Machine-learning estimates, not calculations

- Au(001)/C-ended Ti3AlC(001) (antiperovskite type) interface: ML-estimated r2SCAN+rVV10 (remark: this method has passed no lab check, and failed one on pairs that react) ideal work of separation (W_sep) 2.75 J/m²
- Pmc2_1 InGaN2(100) [wurtzite (11-20)] with a Fm-3m LiF(100) overlayer: ML-estimated r2SCAN+rVV10 separation work 0.47 J/m²
- W(110)/VC(001) (rock salt type) interface: ML-estimated r2SCAN+rVV10 (remark: this method has passed no lab check, and failed one on pairs that react) ideal work of separation (W_sep) 4.26 J/m²
- R-3m KNdS2(0001) with a Pnma PtSi(011) overlayer: ML-estimated r2SCAN+rVV10 (remark: this method failed a lab check: work of separation) separation work 0.45 J/m²
- Fd-3m SrPd2(100) with a Fm-3m ScS(100) overlayer: ML-estimated r2SCAN+rVV10 separation work 1.53 J/m²
- P63/mmc Ru(0001) on Pm-3n V3Ge(100): ML-estimated r2SCAN+rVV10 separation work 5.23 J/m²
- P6/mmm LaZn5(0001) with an I-4 Ni3P(101) overlayer: ML-estimated r2SCAN+rVV10 separation work 3.01 J/m²
- C2/c Ba2ZnO3(001) with a P-4m2 AlGaAs2(100) [zincblende (110)] overlayer: ML-estimated r2SCAN+rVV10 separation work 1.71 J/m²
- Pnma NdGaO3(001) with a Cmcm CaAg(001) overlayer: ML-estimated r2SCAN+rVV10 (remark: this method failed a lab check: work of separation) separation work 1.61 J/m²
- I4_1/amd CaCrO4(100) with an I4/mcm Co2B(110) overlayer: ML-estimated r2SCAN+rVV10 (remark: this method failed a lab check: work of separation) separation work 1.9 J/m²
- P-3m1 Ho2O2Se(0001) with a Fm-3m Ba2MgWO6(111) overlayer: ML-estimated r2SCAN+rVV10 separation work 1 J/m²
- P-6m2 WN(0001) with a P4/mmm MnPt(001) overlayer: ML-estimated r2SCAN+rVV10 separation work 5.22 J/m²